Estimated by a model fitted to DFT

{"formula": "half-Heusler YPtSb(110) grown on orthorhombic Ag₃PS₄(100)", "xc": "ML-estimated r2SCAN+rVV10", "interfacial work of separation [J/m2]": 1.37}